Machine-learning estimates, not calculations

When a Cs(110)/FeNi3(110) junction is calculated with estimated r2SCAN+rVV10, the work of separation per unit area is 0.96 J m-2.
When a FePd(101)/PtSi(100) junction is calculated with estimated r2SCAN+rVV10, the work of separation per unit area is 3.2 J m-2.
When a CdZnTe2(112) [zincblende (110)]/BaAu2P4(001) junction is calculated with estimated r2SCAN+rVV10, the work of separation per unit area is 0.66 J m-2.
When CuZn(110) on TiAl-ended Ti3AlC(001) (antiperovskite structure) is calculated with estimated r2SCAN+rVV10 (remark: this method has passed no lab check, and failed one on pairs that react), the interface separation energy is 2.72 J m-2.
When a monoclinic MoO2(100)/La2Pd2O5(110) junction is calculated with estimated r2SCAN+rVV10 (remark: this method failed a lab check: work of separation), the work of separation per unit area is 1.67 J m-2.
When Fm-3m Al(110) on P4/mcc TaTe4(100) is calculated with estimated r2SCAN+rVV10, the work of separation per unit area is 0.67 J m-2.
When Fm-3m BaF2(111) on P21/c Bi2O3(010) is calculated with estimated r2SCAN+rVV10, the work of separation per unit area is 0.31 J m-2.
When an YPtSb(100)/InGaSb2(100) [zincblende (110)] junction is calculated with estimated r2SCAN+rVV10, the work of separation per unit area is 1.15 J m-2.
We ran estimated r2SCAN+rVV10 on a Li(110)/Y2C(0001) junction and found that its work of separation per unit area is 1.26 J m-2.
When a TaGe2(10-10)/Si2N2O(110) junction is calculated with estimated r2SCAN+rVV10 (remark: this method failed a lab check: work of separation), the work of separation per unit area is 2.33 J m-2.
When a TaS2(0001)/Ti3AlC(111) junction is calculated with estimated r2SCAN+rVV10, the work of separation per unit area is 2.73 J m-2.
We ran estimated r2SCAN+rVV10 on P63/mmc Ta2AlC(0001) on P63/mmc Nb2AlC(0001) and found that its work of separation per unit area is 6.43 J m-2.
We ran estimated r2SCAN+rVV10 on a film of Be(0001) on Ta2B(101) (CuAl2 type) (remark: this method has passed no lab check, and failed one on pairs that react) and found that its interface separation energy is 3.96 J m-2.
We ran estimated r2SCAN+rVV10 on a hexagonal C(0001)/NiO(100) junction (remark: this method failed a lab check: work of separation) and found that its work of separation per unit area is 0.59 J m-2.
When a CaNb2O6(100)/AlP(110) junction is calculated with estimated r2SCAN+rVV10, the work of separation per unit area is 0.47 J m-2.
We ran estimated r2SCAN+rVV10 on a LiTl(100)/Mo2C(111) junction and found that its work of separation per unit area is 2.53 J m-2.
We ran estimated r2SCAN+rVV10 on C2/c Ta2O5(110) on P21/c LaTaO4(011) and found that its work of separation per unit area is 1.17 J m-2.
We ran estimated r2SCAN+rVV10 on a LaPt2(110)/Y2MoO6(010) junction (remark: this method failed a lab check: work of separation) and found that its work of separation per unit area is 2.06 J m-2.
We ran estimated r2SCAN+rVV10 on a Zr(0001)/Ni3Si(111) junction and found that its work of separation per unit area is 4.48 J m-2.
When P63mc GaN(10-10) on Fm-3m Ar(100) is calculated with estimated r2SCAN+rVV10, the work of separation per unit area is 0.18 J m-2.
We ran estimated r2SCAN+rVV10 on a film of Nb(110) on Y-terminated YB2(0001) (aluminium diboride type) (remark: this method has passed no lab check, and failed one on pairs that react) and found that its interface separation energy is 2.61 J m-2.
We ran estimated r2SCAN+rVV10 on a Nb2Se3(10-1)/Sm2O2Te(103) junction (remark: this method failed a lab check: work of separation) and found that its work of separation per unit area is 0.66 J m-2.
When Fm-3m PbSe(100) on P-4m2 CdZnTe2(112) [zincblende (110)] is calculated with estimated r2SCAN+rVV10, the work of separation per unit area is 0.3 J m-2.
When an YN(100)/NaBr(110) junction is calculated with estimated r2SCAN+rVV10, the work of separation per unit area is 0.37 J m-2.